# ML estimates for materials that may not exist (not calculations)

With ML-HSE06 with spin–orbit coupling, we obtain for the interface of InSb0.125As0.875 with Cd0.8125Zn0.1875Se grown on InP(110) (remark: this method failed a lab check) a CBM of Zn0.1875Cd0.8125Se relative to InAs0.875Sb0.125 of 0.18 eV. With ML-HSE06 with spin–orbit coupling, we obtain for the interface of GaSb0.125As0.875 with CdS grown on InP(001) (remark: this method failed a lab check) a CBM of CdS relative to GaAs0.875Sb0.125 of -0.17 eV.